Surrogate-model predictions

1. RuSb2(110) (Pnnm)/NaBr(100) (Fm-3m) interface: ML-predicted r2SCAN+rVV10 interface separation energy 0.25 J/m^2
2. Pna21 BiInO3(100) on Fm-3m RbF(100): ML-predicted r2SCAN+rVV10 interface separation energy 0.44 J/m^2
3. R-3m Bi3Se4(0001) on Cmcm ZrGe2(021): ML-predicted r2SCAN+rVV10 interface separation energy 0.91 J/m^2
4. WC(10-11) (P-6m2)/ZnTiO3(10-14) (R-3) interface: ML-predicted r2SCAN+rVV10 (remark: this method failed a lab check: work of separation) interface separation energy 2.35 J/m^2
5. Fm-3m Co2FeAl(111) on R-3m RbHoS2(11-20): ML-predicted r2SCAN+rVV10 (remark: this method failed a lab check: work of separation) interface separation energy 1.48 J/m^2
6. La(001) deposited on SrO(001): ML-predicted r2SCAN+rVV10 (remark: this method failed a lab check: a work of adhesion's change between two substrates) work of interfacial separation per unit area 0.95 J/m^2
7. ThO2(111) (Fm-3m)/YOF(0001) (R-3m) interface: ML-predicted r2SCAN+rVV10 interface separation energy 1.37 J/m^2
8. Fm-3m Ni(111) on I4/mcm Mo5Si3(110): ML-predicted r2SCAN+rVV10 interface separation energy 4.31 J/m^2
9. LaPd3(111) (Pm-3m)/LaMg2(111) (Fd-3m) interface: ML-predicted r2SCAN+rVV10 interface separation energy 2.56 J/m^2
10. Pm-3m Sr3SnO(100) on Cmcm BaPd(010): ML-predicted r2SCAN+rVV10 interface separation energy 0.86 J/m^2
11. P42/mnm TiO2(100) on Pnma ThSe2(101): ML-predicted r2SCAN+rVV10 interface separation energy 0.69 J/m^2
12. V2B3(111) (Cmcm)/ScSi(001) (Cmcm) interface: ML-predicted r2SCAN+rVV10 interface separation energy 2.61 J/m^2
13. SrPd2(111) (Fd-3m)/MgPdF6(0001) (R-3) interface: ML-predicted r2SCAN+rVV10 (remark: this method failed a lab check: work of separation) interface separation energy 3.6 J/m^2
14. Tm(10-11) (P6_3/mmc)/CuMnAs(100) (P4/nmm) interface: ML-predicted r2SCAN+rVV10 interface separation energy 2.88 J/m^2
15. CaZnF4(001) (I4_1/a)/GeAsSe(001) (Pnna) interface: ML-predicted r2SCAN+rVV10 interface separation energy 0.36 J/m^2
16. P-3m1 Ta2C(0001) on Im-3m Na(111): ML-predicted r2SCAN+rVV10 interface separation energy 1.6 J/m^2